Estimates, from a fitted model

BiTe₃ (space group Cmcm, No. 63)    ML-estimated thermal expansion coefficient α    21.6 10⁻⁶/K